ML-DFT-r2SCAN gives amorphous SiO2/HfO2 with an oxide layer of 50% Mg and 50% P (remark: a learned potential made the glass; this method failed a lab check; the HfO2 is largely crystalline) a ΔVT of -0.319 V. ML-DFT-r2SCAN gives tetragonal Si₂SrZn₂ [I4̄2d, no. 122] a plasma frequency ωp of 3.79 eV. ML-DFT-r2SCAN predicts that the (101̄1) surface plane of rhombohedral CaMo₆Po₈ [R3̄, no. 148] has a work function Φ of 4.43 eV. ML-DFT-r2SCAN gives amorphous (ZrO₂)₀.₄₃(HfO₂)₀.₃₃(MgO)₀.₂₄ (remark: a learned potential made the glass) a zero-frequency dielectric constant of 19.9. ML-r²SCAN+rVV10 predicts that the MoTe₂ monolayer/1T-TaSe₂ interface has a work of adhesion W_adh for rigid separation of 0.33 J m-2. ML-DFT-r2SCAN gives the TaPd₃–Ga₂AsP(110) interface a specific interface energy γi of 0.65 J m-2. ML-DFT-r2SCAN predicts that orthorhombic MoPd₂Ta [Amm2, no. 38] has an estimated E_gap of 0.00 eV. ML-r²SCAN+rVV10 predicts that trigonal GeO₂(101̄0) with a half-Heusler LiZnP(110) overlayer (remark: this method failed a lab check) has an interfacial work of separation of 1.85 J m-2. ML-DFT-HSE06 gives triclinic C₁₅H₁₂Cl₂O₂ [P1̄, no. 2] an estimated E_gap of 3.74 eV. ML-r²SCAN+U gives the (100) surface plane of monoclinic Ba₂CoCr₄CuO₁₆ [C2, no. 5] (from the bulk band edges) a VBM depth below vacuum of 7.10 eV. ML-HSE06 + SOC gives In0.875Al0.125P/In0.1875Al0.8125As0.9375Sb0.0625 on InAs(001) (remark: this method failed a lab check) a valence band step from the second layer to the first layer of -0.19 eV. ML-DFT-r2SCAN gives monoclinic Pd₂RuY₈ [C2/m, no. 12] a plasma frequency ωp of 1.99 eV. ML-r²SCAN+rVV10 gives amorphous Nb₀.₉₄Mg₀.₀₆O₂.₀₆₆N₀.₂₃ (remark: a learned potential made the glass) a formation energy per atom of -2.71 eV per atom. ML-DFT-r2SCAN gives the (100) surface plane of tetragonal BeHNdSn [P4/nmm, no. 129] a work function Φ of 3.70 eV. ML-r²SCAN+U predicts that tetragonal Ge₂MoO₆ [I4₁md, no. 109] has an effective hole mass of 3.7 m_e. ML-DFT-PBEsol gives tetragonal HfIrSn₂ [P4/mmm, no. 123] a shear modulus of elasticity of 40.4 GPa. ML-r²SCAN with HSE06 band edges predicts that the ScRu–N-terminated diamond(110) interface (remark: this method failed a lab check) has a Schottky barrier height for electrons of 2.77 eV. ML-HSEsol predicts that Y2S3 [Cmc21] (remark: without LO-TO splitting) has a highest Γ-point phonon frequency of 348 cm^-1. ML-r²SCAN+rVV10 gives the BiOCl monolayer/Cu(100) interface a work of adhesion W_adh for rigid separation of 0.47 J m-2. ML-DFT-r2SCAN gives Au5Al [Amm2] an estimated E_gap of 0.00 eV. ML-DFT-r2SCAN predicts that Os₃Zr on an a-HfO₂ substrate (remark: a learned potential made the glass) has a work of adhesion Wad for rigid separation of 3.24 J m-2. ML-DFT-r2SCAN gives trigonal InMg₂Pd₃ [P3̄m1, no. 164] a shear modulus of elasticity of 33.6 GPa. ML-DFT-r2SCAN predicts that trigonal BiNbO₄ [P3₂, no. 145] has an estimated E_gap of 3.53 eV. ML-DFT-r2SCAN gives the (101̄2) surface plane of hexagonal Al₃Pd₄TiZr₁₂ [P6₃/mmc, no. 194] a work function Φ of 3.70 eV.